Surrogate-model predictions (not first-principles results).

With ML-r²SCAN, we obtain for the (100) surface plane of Co7In14Zr9 (Fm-3m, no. 225) a work function of 4.15 eV.